# Output of a DFT surrogate for known or invented materials

With ML-r2SCAN, we obtain for W3Tc on amorphous Al2O3 (remark: a learned potential made the glass; this method failed a lab check) an effective work function of 4.10 eV.